Estimates for ideal, clean interfaces

[surrogate r2SCAN+rVV10] I4/mmm Ba2ZrS4(001) on R-3m SrZrN2(10-14): ideal work of separation (W_sep) = 0.62 J m⁻²
[surrogate r2SCAN+rVV10] tetragonal CoPt(001) deposited on trigonal Sc2C(0001): ideal work of separation (W_sep) = 3.96 J m⁻²
[surrogate r2SCAN+rVV10] Y(0001) on Si-ended RuSi(111) (caesium chloride structure) (remark: this method has passed no lab check, and failed one on pairs that react): separation work = 3.55 J m⁻²
[surrogate r2SCAN+rVV10] trigonal MgBe2N2(10-11) deposited on cubic PbS(100): ideal work of separation (W_sep) = 0.42 J m⁻²
[surrogate r2SCAN+rVV10] rhombohedral NiS(02-21) deposited on α-Ge3N4(10-10) (remark: this method failed a lab check: work of separation): ideal work of separation (W_sep) = 1.37 J m⁻²
[surrogate r2SCAN+rVV10] post-perovskite CaPtO3(110) deposited on cubic Cs2PtCl6(110): ideal work of separation (W_sep) = 0.78 J m⁻²
[surrogate r2SCAN+rVV10] hexagonal close-packed Os(0001) deposited on rhombohedral ZnGeO3(0001) (remark: this method failed a lab check: work of separation): ideal work of separation (W_sep) = 1.23 J m⁻²
[surrogate r2SCAN+rVV10] Fddd TiSi2(111) on I41md TaAs(001): ideal work of separation (W_sep) = 3.88 J m⁻²
[surrogate r2SCAN+rVV10] hexagonal Tc(10-10) deposited on TiSi2(001) [Cmcm]: ideal work of separation (W_sep) = 4.57 J m⁻²
[surrogate r2SCAN+rVV10] cubic MgPd(110) deposited on cubic SnF3(110) (remark: this method failed a lab check: work of separation): ideal work of separation (W_sep) = 1.82 J m⁻²
[surrogate r2SCAN+rVV10] P21/m ZrSe3(001) on I-42d AgInTe2(110): ideal work of separation (W_sep) = 0.23 J m⁻²
[surrogate r2SCAN+rVV10] tetragonal Cu2WS4(001) deposited on orthorhombic Ag2O3(010): ideal work of separation (W_sep) = 0.85 J m⁻²
[surrogate r2SCAN+rVV10] tetragonal ThOS(001) deposited on monoclinic PaOBr3(10-1): ideal work of separation (W_sep) = 0.32 J m⁻²
[surrogate r2SCAN+rVV10] orthorhombic ZrPtGe(100) deposited on cubic InSb(110) (remark: this method failed a lab check: work of separation): ideal work of separation (W_sep) = 2.13 J m⁻²
[surrogate r2SCAN+rVV10] body-centered cubic Ta(110) deposited on rhombohedral MgCN2(11-20) (remark: this method failed a lab check: work of separation): ideal work of separation (W_sep) = 1.5 J m⁻²
[surrogate r2SCAN+rVV10] P6/mmm YCo5(0001) on P-3m1 Ge2As2Te5(0001) (remark: this method failed a lab check: work of separation): ideal work of separation (W_sep) = 1.76 J m⁻²
[surrogate r2SCAN+rVV10] Fm-3m SrS(100) on P63/mmc SrAgP(10-14): ideal work of separation (W_sep) = 0.69 J m⁻²
[surrogate r2SCAN+rVV10] hexagonal YSi2(10-11) deposited on InSe(0001) [P6_3/mmc] (remark: this method failed a lab check: work of separation): ideal work of separation (W_sep) = 0.33 J m⁻²
[surrogate r2SCAN+rVV10] K(110)/V2C(111) interface (remark: this method has passed no lab check, and failed one on pairs that react): separation work = 0.96 J m⁻²
[surrogate r2SCAN+rVV10] Ta(110) on B-ended AlB2(0001) (aluminium diboride structure) (remark: this method has passed no lab check, and failed one on pairs that react): separation work = 5.58 J m⁻²
[surrogate r2SCAN+rVV10] tetragonal NbP(001) deposited on tetragonal Sn(101): ideal work of separation (W_sep) = 2.95 J m⁻²
[surrogate r2SCAN+rVV10] Pnma BeAl2O4(100) on P42/mnm MnO2(101): ideal work of separation (W_sep) = 2.84 J m⁻²
[surrogate r2SCAN+rVV10] cubic MgAl2O4(110) deposited on B1 LiF(100): ideal work of separation (W_sep) = 0.63 J m⁻²
[surrogate r2SCAN+rVV10] tetragonal V3B2(201) deposited on SiO2(100) [I-42d] (remark: this method failed a lab check: work of separation): ideal work of separation (W_sep) = 2.61 J m⁻²